Approximate values: calculated results with some random noise added.

This section concerns F on O's site next to Zr on Ga's site in β-Ga2O3 (C2/m) (remark: F_O–Zr_Ga(0) has rearranged away from the named sites; at or just beyond a band edge in HSE06), whose trap depth Ec − Et (2+/0) in approximate PBE0 is 0.20 eV.
Question: For Al on Si's site next to Au on Si's site in diamond cubic Si (Fd-3m), what is the trap depth Ec − Et (−/2−) in approximate HSE06? Answer: about 0.35 eV.
For the trap depth Ec − Et (0/−) of the H interstitial paired with a substitutional N dopant (H(i)–N(Ge)) in diamond-cubic Ge (Fd-3m, no. 227) (remark: N_Ge–H_i(-1) may not be converged), approximate HSE06 yields about -0.19 eV.
Turning to Cl on O's site next to La on Zr's site in monoclinic ZrO2 (P21/c), the approximate HSE06 trap depth Ec − Et (0/−) amounts to 0.49 eV.
[approximate HSE06] The trap depth Ec − Et (−/2−) for Ca replacing Al paired with C replacing N (Ca(Al)–C(N)) in wurtzite AlN (P6_3mc, no. 186) is 2.4 eV.
The trap depth Ec − Et (+/0) that approximate HSE06 assigns to Al replacing Si (Al(Si)) in sinoite (Si2N2O) is about 6.51 eV.
If approximate HSE06 is used for B on Al's site next to O on N's site in wurtzite AlN (P63mc), the resulting trap depth Ec − Et (+/0) is about 1.08 eV.
Within approximate HSE06, the trap depth Ec − Et (−/2−) for a Zn vacancy paired with Li replacing Zn (V(Zn)–Li(Zn)) in sphalerite ZnSe (remark: Li_Zn–v_Zn can rearrange into a lower defect) comes to 2.07 eV.
[approximate HSE06] The trap depth Ec − Et (2+/+) for the H interstitial paired with Ca replacing Al (H(i)–Ca(Al)) in corundum (Al2O3) is about 8.1 eV.
Estimated trap depth Ec − Et (+/0) for Ti replacing Si paired with a Si-on-N antisite (Ti(Si)–Si(N)) in β-Si3N4 (P6_3/m, no. 176) (approximate HSE06): about 3.3 eV.
With exchange and correlation described by approximate HSE06, the trap depth Ec − Et (2−/3−) for a W vacancy paired with N replacing S (V(W)–N(S)) in 2H-WS2 (P6_3/mmc, no. 194) (remark: N_S–v_W(-3) may not be converged) is -0.3 eV.
If approximate HSE06 is used for a N vacancy paired with a Si-on-N antisite (V(N)–Si(N)) in β-Si3N4, the resulting trap depth Ec − Et (+/0) is 4.77 eV.
In the approximate HSE06 description of the F interstitial paired with La replacing Zr (F(i)–La(Zr)) in monoclinic ZrO2 (P2_1/c, no. 14) (remark: La_Zr–F_i(+1) can rearrange into a lower defect; the host may rearrange around La_Zr–F_i(+1); a lower state of La_Zr–F_i(+1) may be missing; the host may rearrange around La_Zr–F_i(0)), the trap depth Ec − Et (+/0) is about 4.3 eV.
The approximate HSE06 value of the trap depth Ec − Et (0/2−) for Sc replacing Zr paired with Al replacing Zr (Sc(Zr)–Al(Zr)) in monoclinic ZrO2 (remark: the host may rearrange around Al_Zr–Sc_Zr(0)) is 4.0 eV.
When the H interstitial paired with a substitutional Ge dopant (H(i)–Ge(Si)) in diamond cubic Si (Fd-3m, no. 227) is treated with approximate HSE06, the trap depth Ec − Et (+/−) is about 0.5 eV.
Based on approximate HSE06, the trap depth Ec − Et (0/−) for Sc replacing Si paired with Cl replacing C (Sc(Si)–Cl(C)) in 4H-SiC is estimated at about 0.26 eV.
